{"compound": "amorphous Hf37Zr34Ge29 oxide", "method": "ML-DFT (r2SCAN)", "remark": "a learned potential made the glass", "static dielectric constant ε_0": 16.4}
{"compound": "amorphous Ti30Si28Al26Sb16", "method": "ML-DFT (r2SCAN)", "remark": "a learned potential made the glass", "static dielectric constant ε_0": 18.5}
{"compound": "amorphous Si69B26Sr5 oxide", "method": "ML-DFT (r2SCAN)", "remark": "a learned potential made the glass", "static dielectric constant ε_0": 4.25}
{"compound": "amorphous HfO2-SiO2-ZrO2-Al2O3 (molar ratio 76.9:15.4:5.1:2.6)", "method": "ML-DFT (r2SCAN)", "remark": "a learned potential made the glass", "static dielectric constant ε_0": 15.9}
{"compound": "amorphous Zn57Se43 oxide", "method": "ML-DFT (r2SCAN)", "remark": "a learned potential made the glass", "static dielectric constant ε_0": 10.6}
{"compound": "amorphous Al2O3-Nb2O5 (molar ratio 80:20)", "method": "ML-DFT (r2SCAN)", "remark": "a learned potential made the glass", "static dielectric constant ε_0": 11.4}
{"compound": "amorphous Se72Ge16Co12", "method": "ML-DFT (r2SCAN)", "remark": "a learned potential made the glass", "static dielectric constant ε_0": 9.1}
{"compound": "amorphous As56Ge22Se22", "method": "ML-DFT (r2SCAN)", "remark": "a learned potential made the glass", "static dielectric constant ε_0": 15.3}
{"compound": "amorphous Hf65Si23Zr12 oxynitride with 47% N", "method": "ML-DFT (r2SCAN)", "remark": "a learned potential made the glass", "static dielectric constant ε_0": 20.4}
{"compound": "amorphous S44Ge28Hf17As11", "method": "ML-DFT (r2SCAN)", "remark": "a learned potential made the glass", "static dielectric constant ε_0": 16.7}
{"compound": "amorphous MgO-doped BaO (14 mol% MgO)", "method": "ML-DFT (r2SCAN)", "remark": "a learned potential made the glass", "static dielectric constant ε_0": 17.9}
{"compound": "amorphous P71Ta29 oxide", "method": "ML-DFT (r2SCAN)", "remark": "a learned potential made the glass", "static dielectric constant ε_0": 8.7}
{"compound": "amorphous Te58Mg25As10Sb7", "method": "ML-DFT (r2SCAN)", "remark": "a learned potential made the glass", "static dielectric constant ε_0": 20.8}
{"compound": "amorphous Se49Si27Te24", "method": "ML-DFT (r2SCAN)", "remark": "a learned potential made the glass", "static dielectric constant ε_0": 7.8}
{"compound": "amorphous S74Zn26", "method": "ML-DFT (r2SCAN)", "remark": "a learned potential made the glass", "static dielectric constant ε_0": 8.1}
{"compound": "amorphous As37Sb34Te29", "method": "ML-DFT (r2SCAN)", "remark": "a learned potential made the glass", "static dielectric constant ε_0": 37.0}